Ti5Re2O14 (#14) was studied in ML-r2SCAN, where its effective mass of holes equals 3.6 m_e.

RbSiTe2 (#121) was studied in ML-r2SCAN, where its effective mass of holes equals 1.30 m_e.

Within ML-r2SCAN, Hf2Zr4Nb6Sn12O39 (#8) is found to have an effective mass of holes of 2.53 m_e.

Within ML-r2SCAN, Y16CuGa15O48 (#2) is found to have an effective mass of holes of 5.9 m_e.

InNbCl6 (R-3m) was studied in ML-r²SCAN+rVV10, where its effective mass of holes equals 1.31 m_e.

Within ML-r²SCAN+rVV10, KPbBiO3 (#11) is found to have an effective mass of holes of 2.30 m_e.

KGd(SeO4)2 (#164) was studied in ML-r2SCAN, where its effective mass of holes equals 6.3 m_e.

Within ML-r²SCAN+rVV10, Sr12Al3GaAs12 (#9) is found to have an effective mass of holes of 1.21 m_e.